Estimates, from a fitted model

Columns: ML-estimated coefficient of thermal expansion [10⁻⁶/K]; ML-estimated Debye θ [K]; ML-estimated hardness [GPa]; ML-estimated bulk modulus B [GPa]
HfMnO4 = 5.7 516 14.8 206
Au0.91Co0.09 = 15.5 165 1.85 165
KInSb4 = 19.4 166 1.56 23.8
Hf2TeB = 8.4 287 7.3 136
Cs2SeW3S12 (P63, No. 173) = 25.2 158 1.41 17.2
Ba2NiN2 = 17.7 239 3.72 52
Mg2AsO4OH = 8.7 546 5.9 85
Sc2TiFe3P3O17 = 4.8 561 7.7 124